Estimates for ideal, clean interfaces

- Pnma Cr3C2(001) on P63/mmc Pr(0001): surrogate r2SCAN+rVV10 ideal work of separation 3.29 J/m²
- R3̄m HgIn(011̄2) on Pnnm PtO₂(110): surrogate r2SCAN+rVV10 (remark: this method failed a lab check: work of separation) ideal work of separation 2.48 J/m²
- Cmcm ZrSi2(021) on P6/mmm LaCu2(0001): surrogate r2SCAN+rVV10 ideal work of separation 2.91 J/m²
- P6₃/mmc Dy(101̄0) on Fd3̄m LiGa(110): surrogate r2SCAN+rVV10 ideal work of separation 1.76 J/m²
- P6222 NbSi2(10-10) on P42/mnm Bi2MgO6(100): surrogate r2SCAN+rVV10 (remark: this method failed a lab check: work of separation) ideal work of separation 4.59 J/m²
- Cmcm NiB(111) on I4/mmm Pt2Si(100): surrogate r2SCAN+rVV10 ideal work of separation 2.81 J/m²
- I4₁/a CaMoO₄(001) on Pm3̄m SrMnO₃(100): surrogate r2SCAN+rVV10 ideal work of separation 1.73 J/m²
- Pm3̄m Mg₃NF₃(100) on I4/mmm XeF₂(101): surrogate r2SCAN+rVV10 ideal work of separation 0.72 J/m²